Surrogate-model predictions

At the ML-estimated HSE06 level, a single Ni interstitial adjacent to Ca at a site normally held by Ga in β-Ga2O3 (remark: shallow levels aren't counted) shows a thermodynamic charge transition level (+2/+1) from the valence band of 0.19 eV.